Calculated results with some random noise added

We ran approximate HSE06 on a missing O atom in cubic Sc2O3 [Ia-3] and found that its ε(0/-1) above the valence band maximum is 5.4 eV.

When an Al atom occupying a Hf site paired with a H interstitial in Hf0.5Zr0.5O2 in hafnia's polar orthorhombic form, with Hf and Zr in alternate (001) planes is calculated with approximate HSE06, the E(+1/0) − E_VBM is 0.19 eV.

We ran approximate HSE06 on a Ni atom at an interstitial site in c-Si (remark: at or just beyond a band edge in HSE06) and found that its (+1/0) level measured from the valence band maximum is 0.25 eV.

When C_O with a neighbouring V_O carrying total charge -2 in Y2O3 (bixbyite) is calculated with approximate HSE06 (remark: At the highest saddle the closed shell isn't the lowest electronic state), the migration energy (in all three dimensions) is 2.32 eV.

When an extra, interstitial H atom paired with a H atom at an interstitial site in Si2N2O [Cmc21] is calculated with approximate HSE06, the energy released by the reaction H_i(-1) + H_i(+1) → H_i–H_i(0) is 3.16 eV.

We ran approximate HSE06 on the nearest-neighbour configuration of Sn substituting for Zn and F on the O sublattice in wurtzite ZnO and found that its +3/+1 thermodynamic level (from VBM) is 1.47 eV.

When Cu on Ga's site next to interstitial Li in zinc-blende GaAs is calculated with approximate HSE06, the defect-pair binding energy for Cu_Ga(-2) + Li_i(+1) → Cu_Ga–Li_i(-1) is 0.61 eV.

When a nearest-neighbor pair of N replacing a B atom and N substituting for B in hexagonal BN is calculated with approximate HSE06, the neutral-state association energy is -0.08 eV.

We ran approximate HSE06 on Sc occupying one Zr site paired with Nb on the Zr sublattice at nearest-neighbour distance in baddeleyite (ZrO2) and found that its thermodynamic +1/0 level above the valence band is 0.65 eV.

When a complex of a Se atom occupying a P site and a Zn atom occupying an In site in zinc-blende InP is calculated with approximate HSE06, the E_B (neutral) is 1.92 eV.

When Ti(i) in charge state +1 in CdTe [F-43m] (zinc-blende, unpaired electrons: 3) is calculated with approximate r2SCAN (remark: The search reached its limit of time before it had tried every likely hop, so a lower path is likelier than usual), the migration barrier (in all three dimensions) is 0.47 eV.

When a pair made of P incorporated on the Si sublattice and vanadium incorporated on the Si sublattice in 4H-silicon carbide [P63mc, no. 186] is calculated with approximate HSE, the transition level below conduction band (+1/0) is 2.21 eV.

When an interstitial F atom as a nearest neighbour of Ge at a site normally held by Ga in wurtzite GaN is calculated with approximate HSE06 (remark: F_i can rearrange into a lower defect), the neutral binding energy is 2.46 eV.

When La at an Al site beside C replacing an Al atom in α-Al2O3 is calculated with approximate HSE06 (remark: C_Al–La_Al(-3) has rearranged away from the named sites; the host may rearrange around C_Al(-3)), the fixed-charge binding energy (q = -3) is 1.03 eV.

When Ca on La's site next to a vacancy of O in rhombohedral LaAlO3 [R-3c] is calculated with approximate HSE06, the binding energy of the complex formed via Ca_La(-1) + v_O(0) → Ca_La–v_O(-1) is 0 eV.

When Ni atom at an interstitial site carrying total charge +2 in In2O3 [Ia-3] (bixbyite, unpaired electrons: 2) is calculated with approximate r2SCAN, the kinetic barrier to long-range diffusion (in all three dimensions) is 1.44 eV.

When an Al_Hf substitution paired with a La_Hf substitution in polar orthorhombic HfO2 is calculated with approximate HSE06, the pair binding energy for a Fermi level at the conduction band's bottom is 0.15 eV.

When Al in place of one Si atom paired with Mg on the Si site in β-Si3N4 is calculated with approximate HSE06, the binding energy of the pair in charge state -1 is 0.33 eV.

When the nearest-neighbour pair of a vacancy on the As sublattice and substitutional O on the As site in zinc-blende AlAs is calculated with approximate HSE06 (remark: the host may rearrange around O_As–v_As(+2); O_As–v_As can rearrange into a lower defect), the fixed-charge binding energy for O_As(+1) + v_As(+1) → O_As–v_As(+2) is 0.47 eV.

When a vacancy on the oxygen site in InGaZnO4 [P2/m] (an ordered alloy) is calculated with approximate HSE06, the thermodynamic charge transition level (+2/0) from the valence band is 1.85 eV.

When the O-on-N substitution adjacent to the V_Al defect in wurtzite AlN is calculated with approximate HSE06, the location of ε(-1/-2) above the valence band edge is 2.19 eV.

We ran approximate r2SCAN on interstitially diffusing Ru in charge state +1 in La2O3 [P-3m1] (hexagonal, unpaired electrons: 1) and found that its migration barrier (within the (0 0 1) plane) is 2.2 eV.

We ran approximate HSE06 on F on O's site next to Mg on Si's site in α-quartz SiO2 (remark: the host may rearrange around F_O–Mg_Si(+1); the host may rearrange around Mg_Si(0)) and found that its energy released by the reaction F_O(+1) + Mg_Si(0) → F_O–Mg_Si(+1) is 2.1 eV.

We ran approximate HSE06 on Al on interstitial sites carrying total charge +1 in GaP (zinc-blende) and found that its kinetic barrier to long-range diffusion (in all three dimensions) is 1.56 eV.

We ran approximate HSE06 on Al on Si's site next to a vacancy of O in zircon-type HfSiO4 (remark: some electrons of v_O(-3) may be the host's own) and found that its binding energy with the Fermi level at the conduction band's bottom is -1.79 eV.

When the Li interstitial carrying total charge +1 in C (diamond-cubic) is calculated with approximate r2SCAN, the energy barrier for diffusion (excluding formation) (in all three dimensions) is 1.62 eV.

We ran approximate r2SCAN on He interstitial [0] in TiO2 [I41/amd] (anatase) and found that its migration enthalpy (in all three dimensions) is 0.19 eV.

We ran approximate HSE06 on Pt in interstitial configuration carrying total charge 0 in InGaAs2 [P-4m2] (ordered zinc-blende) and found that its migration barrier (in all three dimensions) is 0.77 eV.